Values estimated by a neural network for real and hypothetical materials:

- film of NiSb2(110) on SnSe2(0001): ML-r2SCAN+rVV10 with HSE06 band edges (remark: this method failed a lab check) n-type Schottky barrier 0.22 eV
- amorphous Hf70Ni30 oxide: ML-r2SCAN+rVV10 (remark: a learned potential made the glass) formation energy -3.32 eV per atom
- a-In0.38Ta0.26Hf0.21Sn0.15O1.94: ML-r2SCAN+rVV10 (remark: a learned potential made the glass) formation energy -2.59 eV per atom
- a-Ge0.38Sb0.52Te0.1: an ML model of a learned potential density ρ 5.64 g/cm3
- BaSO4 (Cmcm, #63), K_Ba center: ML-DFT-HSE06 (remark: further charges may be stable) E(0/-1) - E_VBM 0.58 eV
- ZrSiSe contact to ML MoTe2: ML-r2SCAN+rVV10 work of separation without relaxation 0.31 J/m²
- film of Al(100) on Cu2ZnSnS4(001): ML-r2SCAN+rVV10 with HSE06 band edges (remark: this method failed a lab check) n-type Schottky barrier 0.33 eV
- Ti2CuZnSi2 (Cmcm, #63): ML-DFT-r2SCAN Drude plasma energy ħΩ_p 2.91 eV
- CdNi3O4 (P42/n): ML-PBE0 (remark: without LO-TO splitting) highest phonon wavenumber at q = 0 (without LO–TO splitting) 623 1/cm
- Ba2InAlTe5 (Cmc21), (010) surface, from the bulk band edges: ML-r2SCAN+rVV10 valence band maximum below the vacuum level 5.56 eV
- La4Ho2Hf4TeN (I4mm, #107), (001) facet: ML-r2SCAN+rVV10 work function φ 2.68 eV
- Ta5B6/Si(100) contact, with N segregation: ML-DFT-r2SCAN specific interface energy γi 1.42 J/m²
- ScIn3F6 (Fmmm, #69): ML-DFT-r2SCAN electron effective mass 0.47 m₀
- Nb2CS2 contact to ML WS2: ML-r2SCAN+rVV10 with HSE06 band edges (remark: this method failed a lab check) n-type Schottky barrier 1.76 eV
- amorphous Fe oxynitride with 12% N: ML-r2SCAN+rVV10 (remark: a learned potential made the glass) formation energy -1.67 eV per atom
- (Eu,In)Ox-inserted amorphous SiO2/HfO2 (inserted cations: 75% Eu, 25% In): ML-DFT-r2SCAN (remark: a learned potential made the glass; this method failed a lab check; the HfO2 is largely crystalline) ΔVT -0.361 V